Provenance: each value below was estimated by a machine-learned model emulating the named method, and none was calculated or measured. Some random noise has been added.

[ML-estimated HSE06] The pair dissociation energy (energy needed to split the neutral pair into isolated neutral defects) for Hf occupying one Ge site and a single C interstitial on neighbouring sites in SiGe (F-43m) is 2.36 eV.
Checked the ML-estimated HSE06 binding energy (cost of moving the two defects far apart, all species neutral) for a single Pd interstitial and O at an interstitial site in adjacent positions in the Si (Fd-3m) lattice and got 0.2 eV.
For reference, the ML-estimated HSE06 association energy (energy released on pairing, with all species neutral) for C at a site normally held by Ge immediately neighbouring one Se atom in place of a host Ge atom in SiGe, ordered as zinc blende (the real alloy is random) is 0.73 eV.
For a system consisting of a defect pair in germanium with Al on the Ge sublattice next to Pd at an interstitial site, the ML-estimated HSE06 pair binding energy (neutral charge states, negative if unbound) is 0.94 eV.
ML-estimated HSE06 predicts the pair binding energy (neutral charge states, negative if unbound) for the Au_Si substitutional defect adjacent to vanadium at an interstitial site in SiGe (F-43m) to be 1.86 eV.
The ML-estimated HSE06 number for the association energy (energy released on pairing, with all species neutral) of Zn on a host lattice site and one Ag atom in an interstitial position side by side in Si is 2.0 eV.
For reference, the ML-estimated HSE06 pairing energy (isolated neutral defects minus neutral pair, positive if bound) for F occupying one Si site as a nearest neighbour of the Ta_Si substitutional defect in SiGe is 1.8 eV.
The value we adopt for the ML-estimated HSE06 complex binding energy (sum of the two neutral formation energies minus that of the neutral pair) of the nearest-neighbour pair of the Ni-on-Si substitution and a single Na interstitial in SiGe is 1.8 eV.
With the ML-estimated HSE06 functional, the trapping energy (energy released when the neutral cluster binds one more neutral interstitial) for an extra H atom between lattice sites bound to a vacant site bordered by three Mg in substitutional positions in Si works out to about 2.1 eV.
Next is substitutional Fe paired with a substitutional Li atom at nearest-neighbour distance in silicon, where ML-estimated HSE06 puts the neutral-pair binding energy (positive when the pair is more stable than its separate neutral parts) at 1.5 eV.
Evaluating the binding energy for SiGe, ordered as zinc blende (the real alloy is random) containing Li occupying one Si site and the V_Ge defect as nearest neighbours (remark: all defects neutral) with ML-estimated HSE06 gives 1.7 eV.
With exchange and correlation described by ML-estimated HSE06, the binding energy (energy released when two neutral defects form a neutral pair) for the first-neighbour pair formed by Ba on a host lattice site and a single Hf interstitial in Ge (Fd-3m) is 2.22 eV.
Our ML-estimated HSE06 estimate of the defect-defect binding energy for SiGe, ordered as zinc blende (the real alloy is random) containing a single P atom replacing Si and Ba substituting for Ge as nearest neighbours (remark: all defects neutral) is 1.9 eV.
Density functional theory with ML-estimated HSE06 puts the defect-pair binding energy (all species neutral, positive for attraction) for substitutional Se on the Si site adjacent to the Fe interstitial in SiGe (F-43m) at 0.56 eV.
